a film of Pt(001) on rutile-type TiO2(100) was studied in ML-r2SCAN+rVV10 with HSE06 band edges, where its n-type barrier height equals 0.59 eV.
Within ML-r2SCAN+rVV10 with HSE06 band edges, a film of Ni(001) on AlN(10−10) is found to have an n-type barrier height of 3.22 eV.
a film of W(110) on diamond-type C(111) was studied in ML-r2SCAN+rVV10 with HSE06 band edges, where its n-type barrier height equals 4.05 eV.
Within ML-r2SCAN+rVV10 with HSE06 band edges, a film of Pd(111) on K-terminated KMgF3(001) is found to have an n-type barrier height of 5.92 eV.
a film of Cr(110) on BaO-terminated BaZrO3(001) was studied in ML-r2SCAN+rVV10 with HSE06 band edges, where its n-type barrier height equals 1.04 eV.
Cr(110) on Si-ended La2SiO5(010) (X1 oxyorthosilicate structure) was studied in ML-r2SCAN+rVV10 with HSE06 band edges, where its n-type barrier height equals 1.84 eV.
Within ML-r2SCAN+rVV10 with HSE06 band edges, a film of Nb(110) on Sn-terminated CaSnO3(010) is found to have an n-type barrier height of 0.61 eV.
a film of Ti(0001) on YTaO4(−111) was studied in ML-r2SCAN+rVV10 with HSE06 band edges, where its n-type barrier height equals 1.26 eV.
Within ML-r2SCAN+rVV10 with HSE06 band edges, Ru(0001) on SrF2(111) (fluorite structure) is found to have an n-type barrier height of 3.51 eV.
Within ML-r2SCAN+rVV10 with HSE06 band edges, a film of Pb(111) on NaF(110) is found to have an n-type barrier height of 3.46 eV.
a film of Ir(001) on zinc blende-type SiC(110) was studied in ML-r2SCAN+rVV10 with HSE06 band edges, where its n-type barrier height equals 0.91 eV.
Within ML-r2SCAN+rVV10 with HSE06 band edges, a film of CuZn(110) on KTaO3(110) is found to have an n-type barrier height of -0.34 eV.
a film of CuAu(101) on LaAlO3(10−14) was studied in ML-r2SCAN+rVV10 with HSE06 band edges, where its n-type barrier height equals 1.84 eV.
Within ML-r2SCAN+rVV10 with HSE06 band edges, RuAl(110) on Nb2O5(111) (B-type pentoxide structure) is found to have an n-type barrier height of 0.55 eV.
a film of TiN(001) on Pb-terminated PbTiO3(100) was studied in ML-r2SCAN+rVV10 with HSE06 band edges, where its n-type barrier height equals 0.48 eV.
a film of In(101) on SnO2(100) was studied in ML-r2SCAN+rVV10 with HSE06 band edges, where its n-type barrier height equals -0.67 eV.
Within ML-r2SCAN+rVV10 with HSE06 band edges, Cd(0001) on NaTaO3(001) (orthorhombic perovskite structure) is found to have an n-type barrier height of 0.11 eV.
a film of Nb(110) on Li2O(110) was studied in ML-r2SCAN+rVV10 with HSE06 band edges, where its n-type barrier height equals 2.59 eV.
In(101) on V2O5(001) (shcherbinaite structure) was studied in ML-r2SCAN+rVV10 with HSE06 band edges, where its n-type barrier height equals 0.47 eV.
Ir(111) on MgTiO3(10−14) (ilmenite structure) was studied in ML-r2SCAN+rVV10 with HSE06 band edges, where its n-type barrier height equals 1.64 eV.
a film of Pt3Sn(111) on corundum-type Ga2O3(0001) was studied in ML-r2SCAN+rVV10 with HSE06 band edges, where its n-type barrier height equals 2.14 eV.
a film of Pd(111) on WO3(010) was studied in ML-r2SCAN+rVV10 with HSE06 band edges, where its n-type barrier height equals 0.12 eV.
a film of CoAl(110) on La2SiO5(−101) was studied in ML-r2SCAN+rVV10 with HSE06 band edges, where its n-type barrier height equals 2.70 eV.
TiAl(101) on La-ended La2SiO5(010) (X1 oxyorthosilicate structure) was studied in ML-r2SCAN+rVV10 with HSE06 band edges, where its n-type barrier height equals 1.69 eV.